Wherever a method is named below, the value is a machine-learned estimate of what it would give, not a calculation or measurement. Some random noise has been added.

The short answer is that the ML-r2SCAN meta-GGA work of separation (relaxed separated slabs minus the joined interface, per unit area, with the impurity on its preferred side) for Mo(110) in contact with ScB2(10-11) (aluminium diboride type) across an interface containing an amount of silicon equivalent to 0.42 ML (remark: not checked against measurements) is 2.57 J/m2.
With exchange and correlation described by ML-r2SCAN+rVV10, the relaxed work of separation (impurity left on the energetically preferred surface) for Ni(111) on WO3(010) (monoclinic tungsten trioxide type) with zirconium at 4.5 atoms per nm² between them (remark: this method failed a lab check: a work of adhesion's change between two substrates) is 2.3 J/m2.
In this work, the relaxed separation work for Pt(111) on SnO2(110) (rutile type) with hydrogen at 0.80 monolayer coverage where the two meet (remark: not checked against measurements) at the ML-r2SCAN meta-GGA level is about 0.3 J/m2.
For reference, the ML-r2SCAN meta-GGA relaxed film-substrate work of separation for Rh(111) deposited over an amount of chlorine equivalent to 2/3 ML on TiO2(101) (rutile structure) (remark: not checked against measurements) is 0.09 J/m2.
ML-r2SCAN+rVV10 relaxed separation work for the NiAl(110)-on-Y-terminated YB2(11-21) (aluminium diboride type) interface carrying oxygen at a dose of 5.6e14 cm^-2 (remark: this method has passed no lab check, and failed one on pairs that react): about 0.6 J/m2.
What does ML-r2SCAN meta-GGA give for the impurity-modified work of separation of an interface holding 5.0 atoms of chlorine per square nanometre between In(101) and C-terminated W2C(110) (ζ-Fe2N type) (remark: not checked against measurements)? about 0.4 J/m2.
Method: ML-r2SCAN meta-GGA; property: relaxed work of separation (impurity left on the energetically preferred surface); structure: an interface holding 2.1 atoms/nm² of chlorine between Os(0001) and Pt-terminated PtCoO2(0001) (delafossite type) (remark: not checked against measurements); value: about 3.2 J/m2.
Result for a film of Al(111) on AlF3(01-12) (rhombohedral trifluoride type) with 1.2e15 aluminum atoms per square centimetre at the interface (remark: this method failed a lab check: a work of adhesion's change between two substrates), ML-r2SCAN+rVV10 level, work of separation (relaxed, with the impurity staying on whichever surface gives the lower energy): about 0.6 J/m2.
For an interface holding 3.5 atoms/nm² of silicon between Pd(111) and MoB(112) (α-MoB type) (remark: this method has passed no lab check, and failed one on pairs that react), the relaxed adhesion energy (work per area to split the interface, minimized over which surface keeps the impurity) expected from ML-r2SCAN+rVV10 is 3.27 J/m2.
With ML-r2SCAN meta-GGA, the relaxed separation work (lower of the values for leaving the impurity on the film or on the substrate) for Al2O3(11-20) (corundum structure) covered first with 14.1 atoms of fluorine per square nanometre and then with Pd(001) (remark: not checked against measurements) is 1.94 J/m2.
What does ML-r2SCAN meta-GGA give for the relaxed interfacial work of separation of the W(110)/LaScO3(100) (orthorhombic perovskite type) interface after the addition of 12.0 atoms/nm² of carbon (remark: not checked against measurements)? about 0.80 J/m2.
Method: ML-r2SCAN meta-GGA; property: relaxed separation energy per unit area; structure: the NiAl(110)/BeAl2O4(100) (olivine type) interface after the addition of sulfur at 2/3 monolayer coverage (remark: not checked against measurements); value: 0.36 J/m2.
The relaxed separation work that ML-r2SCAN meta-GGA assigns to an overlayer of Ag(111) on TaN(001) (rock salt structure) with 5.7e14 boron atoms per square centimetre at the buried interface (remark: not checked against measurements) is 1.40 J/m2.
With ML-r2SCAN meta-GGA, the separation energy per unit area (after relaxation, impurity kept on the side that minimizes the energy) for RuAl(110) on Hf-terminated SrHfO3(101) (orthorhombic perovskite type) with nitrogen at a coverage of 0.85 ML between them (remark: not checked against measurements) is 0.2 J/m2.
In the ML-r2SCAN meta-GGA description of an interface holding 10.5 atoms of oxygen per square nanometre between Ag(111) and TiSi2(001) (C49 structure) (remark: not checked against measurements), the relaxed adhesion energy (work per area to split the interface, minimized over which surface keeps the impurity) is 0.17 J/m2.
The work of separation after relaxation that ML-r2SCAN+rVV10 assigns to the Co(0001)-on-TaN(110) (rock salt structure) interface carrying carbon at 12.9 atoms per nm² (remark: this method has passed no lab check, and failed one on pairs that react) is 3.3 J/m2.
Method: ML-r2SCAN+rVV10; property: work of adhesion (energy per area to part the interface into relaxed surfaces, leaving the impurity where the energy is lower); structure: an overlayer of Ag(111) on PdCoO2(01-12) (delafossite type) with a sheet density of 2.3e14 silicon atoms per cm² at the buried interface (remark: this method has passed no lab check, and failed one on pairs that react); value: 1.8 J/m2.
